Estimated by a model fitted to DFT

Task: estimate the ML-HSE06 result for the Ge_Ti-Se_O complex in anatase TiO2.
Answer: complex binding energy, Ge_Ti(0) + Se_O(+4) → Ge_Ti–Se_O(+4) 0.41 eV

Q: What does surrogate HSE06 give for an Ag_Si substitution next to F substituting for Ge in SiGe, ordered as zinc blende (the real alloy is random)?
A: The binding energy of the pair in charge state +1 is 2.63 eV.

Q: What does ML-HSE06 give for Fe at an interstitial site and a single C atom replacing La on neighbouring sites in A-type La2O3 (remark: shallow levels aren't counted)?
A: The E(+4/+3) − E_VBM is 1.45 eV.

Q: What does ML-predicted HSE06 give for interstitial Cu next to interstitial N in monoclinic HfO2 (remark: shallow levels aren't counted)?
A: The transition level below conduction band (+5/+4) is 5.16 eV.

Task: estimate the ML-predicted HSE06 result for C on N's site next to Mn on Al's site in wurtzite AlN (space group P63mc).
Answer: binding energy for C_N(0) + Mn_Al(+1) → C_N–Mn_Al(+1) 1.68 eV

Q: What does ML-predicted r2SCAN give for the Ag interstitial in the 0 charge state in Si (space group Fd-3m) (diamond-cubic)?
A: The kinetic barrier to long-range diffusion is 0.37 eV.

Q: What does ML-predicted HSE06 give for Cu on Si's site next to Ge on Si's site in low quartz (SiO2)?
A: The charge-conserving binding energy for Cu_Si(-2) + Ge_Si(0) → Cu_Si–Ge_Si(-2) is 0.19 eV.

Q: What does ML-HSE06 give for interstitial Cr next to substitutional C on the O site in B4 ZnO?
A: The charge-neutral pair binding energy is 2.1 eV.

Q: What does surrogate HSE06 give for a complex of Ga in place of one N atom and In substituting for Si in beta-Si3N4 (space group P63/m)?
A: The pair binding energy (Ga_N(-2) + In_Si(-1) → Ga_N–In_Si(-3)) is -1.01 eV.

Q: What does ML-HSE06 give for a Be_B substitution paired with Y substituting for B in cubic BAs (space group F-43m)?
A: The binding energy evaluated at the valence band's top is 0.32 eV.

Q: What does ML-HSE06 give for a complex of Mg substituting for C and Sb at a C site in diamond (remark: shallow levels aren't counted)?
A: The +1/0 charge-state transition energy above the VBM is 3.18 eV.

Q: What does ML-predicted HSE06 give for the Hf_Mg-Be_i complex in rock-salt MgO (remark: shallow levels aren't counted)?
A: The transition level above valence band (+4/+2) is 4.17 eV.

Q: What does ML-predicted HSE06 give for the Mo_Ga-Ga_i pair in β-Ga2O3 (remark: shallow levels aren't counted)?
A: The distance of the +5/+4 level below the conduction band is 3.01 eV.

Q: What does ML-HSE06 give for a complex of Sr substituting for B and a vacant B site in BN (space group F-43m)?
A: The binding energy associated with Sr_B(-1) + v_B(0) → Sr_B–v_B(-1) is 3.09 eV.

Q: What does estimated HSE06 give for substitutional Zr on the In site directly beside substitutional Sc on the In site in bixbyite In2O3 (remark: shallow levels aren't counted)?
A: The ε(+2/+1) − E_V is 0.1 eV.

Task: estimate the ML-estimated r2SCAN result for the 0 state of interstitial Al in ZnTe (space group F-43m) (zinc-blende).
Answer: migration barrier 0.83 eV

Task: estimate the surrogate HSE06 result for a single B atom replacing Al in the first coordination shell of the Sc-on-Al substitution in α-Al2O3 (remark: shallow levels aren't counted).
Answer: energy of the -2/-3 transition above the valence band top 7.97 eV

Q: What does estimated HSE06 give for W atom at an interstitial site in charge state 0 in zinc-blende AlAs?
A: The activation energy for migration is 1.72 eV.

Q: What does ML-predicted HSE06 give for the Li_Ga substitutional defect as a nearest neighbour of a single Sn atom replacing Ga in alpha-GaN?
A: The binding energy (positive if they attract) (between neutral defects) is 3.23 eV.

Task: estimate the ML-estimated HSE06 result for antimony on the carbon site next to silicon in place of one carbon atom in 4H-SiC (space group P63mc) (remark: shallow levels aren't counted).
Answer: +3/+2 ionization level above the VBM 0.12 eV

Q: What does ML-predicted r2SCAN give for Sn_Cd bound to a nearest-neighbour Cd vacancy, q = 0 in CdTe (zinc-blende)?
A: The migration enthalpy is 1.47 eV.

Task: estimate the ML-predicted HSE06 result for a complex of Y in place of one Ga atom and the In vacancy in InGaZnO4 (space group P2/m) (an ordered alloy) (remark: shallow levels aren't counted).
Answer: +1/0 ionization level above the VBM 0.76 eV

Q: What does ML-estimated HSE06 give for C on O's site next to Mn on Sn's site in rutile SnO2 (remark: shallow levels aren't counted)?
A: The (+6/+5) level measured from the valence band maximum is 0.21 eV.

Task: estimate the estimated HSE06 result for a complex of Sn on the In site and a Ti atom occupying an In site in ZB InP.
Answer: binding energy of the pair in charge state +2 -0.28 eV

Q: What does ML-estimated HSE06 give for the V_O-Ni_i pair in cubic Y2O3 (space group Ia-3)?
A: The binding energy of the +1 complex is 0.6 eV.

Q: What does estimated r2SCAN give for Sn on interstitial sites carrying total charge 0 in CaF2 (space group Fm-3m) (fluorite-type)?
A: The migration energy is 0.81 eV.

Task: estimate the surrogate HSE06 result for interstitially diffusing As, q = +1 in YF3 (orthorhombic).
Answer: energy barrier for diffusion (excluding formation) 0.98 eV

Q: What does ML-predicted HSE06 give for Al on Ga's site next to Ta on Ga's site in 3C-GaP?
A: The binding energy of the neutral pair is 0.07 eV.

Task: estimate the ML-estimated HSE06 result for a nearest-neighbor pair of a missing gallium atom and calcium in place of one gallium atom in zinc-blende GaAs.
Answer: binding energy (positive if they attract) (Ca_Ga(-1) + v_Ga(0) + h⁺ → Ca_Ga–v_Ga(0)) 1.02 eV

Task: estimate the estimated HSE06 result for a complex of substitutional Al on the Sr site and Li at an interstitial site at nearest-neighbour separation in tetragonal SrTiO3 (space group I4/mcm).
Answer: energy gain upon Al_Sr(+1) + Li_i(+1) → Al_Sr–Li_i(+2) 0.27 eV

Q: What does estimated HSE06 give for substitutional Zn on the Ge sublattice next to a K atom at an interstitial site in germanium?
A: The binding energy for E_F pinned at mid-gap is 0.71 eV.

Task: estimate the surrogate HSE06 result for interstitial vanadium diffusion in zinc-blende GaSb (q = 0).
Answer: migration barrier 0.96 eV